Ca4La6O12S (space group I-43m), at 300 K | ML-r2SCAN | four phonon percent of heat carrying phonons scattering: 9.2